# ML estimates (not calculations)

crystal, space group, case, theory, position of filled surface states above the valence band edge [eV]
Fe2V2O7 (iron vanadium oxide), C2/c, (100) surface, ML-DFT-r2SCAN, 0.198
(110)-oriented GaZnON surface, Pca2_1, -, ML-DFT-r2SCAN, 0.333
Li2BaHfO4, Pc, (010) surface, ML-DFT-r2SCAN, 0.417
Mn4Fe10O21 (manganese iron oxide), C2/c, (001) surface, ML-r2SCAN+U, 0.243
SnAs4Se7, P-3m1, (10-12) surface, ML-r2SCAN+rVV10, 0.134
(110)-oriented CaNa3HP2O8 surface, P-1, -, ML-DFT-r2SCAN, 0.283
(10-11)-oriented K3Nb3O12B2 surface, P-62m, -, ML-DFT-r2SCAN, 0.387
MgV2O4 (magnesium vanadium oxide), I4_1/amd, (001) surface, ML-r2SCAN+rVV10, 0.275